1. Ag2CdTiS4 (space group I-42m): ML-r2SCAN summed IR intensity ΣI_IR 2895 km/mol
2. CaAl₂SiS₆ (space group P3̄1m): ML-r2SCAN summed IR intensity ΣI_IR 5415 km/mol
3. Pt(C4H4N2)(SCN) (space group P21): ML-r2SCAN+rVV10 and r2SCAN summed IR intensity ΣI_IR 2111 km/mol
4. RbNiF2 (space group Pnma): ML-r2SCAN summed IR intensity ΣI_IR 567 km/mol
5. Li₂In₂TeSe₃ (space group C2): ML-r2SCAN+rVV10 and r2SCAN summed IR intensity ΣI_IR 1784 km/mol
6. Sc₂Ni₂AlBi (space group I4̄2d): ML-r2SCAN summed IR intensity ΣI_IR 2073 km/mol
7. NaI·2H₂O (space group P1̄): ML-r2SCAN summed IR intensity ΣI_IR 5156 km/mol
8. LiTlY₂S₄ (space group P2₁2₁2): ML-r2SCAN summed IR intensity ΣI_IR 4481 km/mol
9. Al₂Cd₅Te₅Pd₃ (space group P1̄): ML-r2SCAN+rVV10 and r2SCAN summed IR intensity ΣI_IR 2767 km/mol
10. SiOSe (space group P21/c): ML-r2SCAN+rVV10 and r2SCAN summed IR intensity ΣI_IR 2361 km/mol
11. Zn2NiF6 (space group C2/m): ML-r2SCAN+U and HSE06 summed IR intensity ΣI_IR 1863 km/mol
12. SmBaPO (space group I4̄3m): ML-r2SCAN summed IR intensity ΣI_IR 3228 km/mol
13. CsHgF3 (space group R-3m): ML-r2SCAN+U and HSE06 summed IR intensity ΣI_IR 929 km/mol
14. VO3 (space group C2/m): ML-r2SCAN+rVV10 and HSE06 summed IR intensity ΣI_IR 4199 km/mol
15. CuInSiSe₄ (space group I4̄): ML-r2SCAN summed IR intensity ΣI_IR 1470 km/mol
16. Li2TlInS4 (space group I-4): ML-r2SCAN+rVV10 and r2SCAN summed IR intensity ΣI_IR 2671 km/mol
17. Ni₃Mn₂O₇ (space group Cmc2₁): ML-r2SCAN+U and PBEsol+U summed IR intensity ΣI_IR 9821 km/mol
18. Pr₄Se₃S₄ (space group C2/m): ML-r2SCAN+rVV10 and r2SCAN summed IR intensity ΣI_IR 4877 km/mol
19. Ba4AsNTe (space group Cmcm): ML-r2SCAN+rVV10 and r2SCAN summed IR intensity ΣI_IR 4731 km/mol
20. Sr₄SbNTe (space group Cmcm): ML-r2SCAN+rVV10 and r2SCAN summed IR intensity ΣI_IR 4193 km/mol
21. Sn₂GeS₄ (space group Pnma): ML-r2SCAN summed IR intensity ΣI_IR 3527 km/mol
22. barium manganese tungstate (space group Fm3̄m): ML-PBEsol+U summed IR intensity ΣI_IR 10429 km/mol
23. CoPd₂O₆ (space group P3̄1m): ML-PBEsol+U summed IR intensity ΣI_IR 6688 km/mol
24. Ba₃AlO₄F (space group I4/mcm): ML-r2SCAN summed IR intensity ΣI_IR 5324 km/mol
25. La₃BO₆ (space group R3̄): ML-r2SCAN summed IR intensity ΣI_IR 9872 km/mol
26. CsGeBi (space group C222₁): ML-r2SCAN+rVV10 and r2SCAN summed IR intensity ΣI_IR 197 km/mol
27. Na₃Li₃Co₂H₁₂ (space group I4₁/a): ML-r2SCAN summed IR intensity ΣI_IR 14146 km/mol
28. Mg₁₀(CN₂)₉Br₂ (space group Pbam): ML-r2SCAN+rVV10 and r2SCAN summed IR intensity ΣI_IR 27418 km/mol
29. La₂TiGeO₇ (space group P2₁): ML-r2SCAN summed IR intensity ΣI_IR 11170 km/mol
30. Ba₃LiGe₃BiN₆ (space group P1̄): ML-r2SCAN+rVV10 and r2SCAN summed IR intensity ΣI_IR 12702 km/mol
31. ScZn₄In₃Ga₄Te₁₂Se₄ (space group Cm): ML-r2SCAN summed IR intensity ΣI_IR 3170 km/mol
32. Ag₆CuB₄O₁₀ (space group P1̄): ML-r2SCAN and HSE06 summed IR intensity ΣI_IR 13937 km/mol